Estimates, from a fitted model

# ML-estimated band-gap energy [eV]; ML-estimated H_V [HV]; ML-estimated bulk modulus B [gigapascals]
SrRbBS₃ | 3.56, 177, 25
BiSnIn0.06B0.94S4 | 1.70, 167, 25
K₃Ta₀.₁Nb₁.₉AsSe₁₁ | 1.49, 122, 20
Cs4Co3SnI12 | 1.85, 85, 12
Zn1.007Te0.6615O0.2835Sb0.049 | 1.21, 243, 63
Ge₅FeAgO₁₂ | 3.13, 738, 110
YbAgS1.86Se0.14 | 1.96, 193, 69
ZrCs₂Cl₄I₂ | 3.06, 87, 12
Ba2ScAg5Se6 (C2/m) | 1.32, 143, 48
Lu₀.₂₅Y₀.₇₅VSe₄ | 0.80, 252, 50
Pb0.4Ba0.6F2 | 5.95, 152, 52
CsI₀.₉S₀.₁O₂F₂ | 4.37, 110, 16
HgNaC₃S₃N₃ | 3.28, 129, 11
CuInS₀.₈₂Se₁.₁₈ | 1.13, 244, 61
Be0.99Co0.01O | 7.75, 1311, 220
Ag₃PO₃ | 2.65, 270, 61
NiAl₁.₈In₀.₂Te₄ | 0.81, 224, 34
Zn₀.₈Cd₀.₂Ga₂Se₂S₂ | 2.92, 331, 49
BaAsPO₂ | 2.25, 536, 42
Cs₂SnI₄.₈₇Cl₁.₁₃ | 1.53, 67, 10
Zn₀.₄₂Mg₀.₅₈Ga₂O₄ (Fd3̄m) | 4.86, 1341, 190
Cu2In2GeSe6 | 1.28, 255, 43
ReTe2F12 | 2.71, 204, 19
SnAg₂BaO₃S | 1.99, 280, 56